Estimated by a model fitted to DFT

When hexagonal TaB2 (10-11) on tetragonal Ca4Sb2O (001) is calculated with surrogate r2SCAN+rVV10 (remark: this method failed a lab check: work of separation), the interfacial work of separation is 1.12 J/m².
We ran surrogate r2SCAN+rVV10 on cubic Co2MnSi (110) on rhombohedral LaAlO3 (11-20) (remark: this method failed a lab check: work of separation) and found that its interfacial work of separation is 1.36 J/m².